However they are worded, all statements below give machine-learned estimates of the named method's results, not calculations or measurements. Some random noise has been added.

Modelling diamond cubic Si (Fd-3m) containing the Mn interstitial attached to a vacancy whose nearest neighbours include one S with surrogate HSE06, one finds that the trap binding energy (last interstitial only, all species neutral, positive if trapped) is 3.2 eV.
Modelling Sc_i-Pt_Zr in hafnium zirconate (#7, chemically ordered alloy) with surrogate HSE06, one finds that the pair binding energy (energy released on pairing) for neutral defects is 6.6 eV.
Result for the Ir (001)-on-Na2O (111) interface carrying a sheet density of 1.2e15 H atoms per cm² (remark: not checked against measurements), surrogate r²SCAN level, relaxed work of adhesion: 0.6 J/m².
The surrogate HSE06 number for the binding energy (positive if they attract) (between neutral defects) of Se on Si's site next to interstitial Cl in diamond cubic Si (Fd-3m) is about 1.4 eV.
Estimated segregation energy (final minus initial energy as the dopant leaves the semiconductor interior for the best interface site) for substitutional S on the Si site at the interface that Si (111) forms with Yb (remark: an idealized interface) (surrogate r²SCAN): -1.7 eV.
For the dopant segregation energy (positive if the dopant prefers the semiconductor interior to every interface site) for the Mo_i defect at the Pd/Ge (001) interface (remark: an idealized interface), the surrogate r²SCAN value is about -2.6 eV.
Surrogate r²SCAN+rVV10 predicts the film-substrate work of separation (including relaxation, with the impurity remaining on the surface where it is more stable) for TiN (110) covered first with 8.6 atoms of F per square nanometre and then with In (101) (remark: this method has passed no lab check, and failed one on pairs that react) to be 0.4 J/m².
Note on Zr on Si's site next to interstitial Cr in diamond cubic Si (Fd-3m): association energy for neutral pair from neutral constituents (> 0 is attractive) with surrogate HSE06 is 1.4 eV.
Note that the surrogate r²SCAN interfacial work of separation for the Ru (0001)/baddeleyite-structured HfO2 (111) interface after the addition of 13.3 atoms of P per square nanometre (remark: not checked against measurements) is about 0.3 J/m².
When an interstitial S atom trapped by the dopant-decorated vacancy Zn2V in Si is treated with surrogate HSE06, the trap binding energy (last interstitial only, all species neutral, positive if trapped) is about 5.74 eV.
We consider the MgV complex in α-germanium with interstitial Cl attached, for which the surrogate HSE06 trap binding energy (last interstitial only, all species neutral, positive if trapped) is 2.9 eV.
If you need the relaxed film-substrate work of separation for LiGaO2 (010) covered first with 1.4e15 atoms/cm² of C and then with Rh (111) (remark: not checked against measurements), surrogate r²SCAN gives 0.7 J/m².
The binding energy Eb for neutral defects (positive means attraction) obtained with surrogate HSE06 for the complex formed by an iron dopant on a germanium site and a strontium dopant on a silicon site in zinc-blende SiGe (ordered alloy) is about 1.5 eV.
For the vacancy-centred N3V cluster in diamond-cubic germanium with O at an interstitial site attached (remark: all defects neutral), we find the surrogate HSE06 binding energy of the added interstitial to be 1.0 eV.
Note on a W-on-Ga substitution complexed with a missing In atom (W_Ga–v_In) in CuAu-I ordered In0.5Ga0.5As (atomically ordered alloy): binding energy (positive if they attract) (between neutral defects) with surrogate HSE06 is about 0.5 eV.
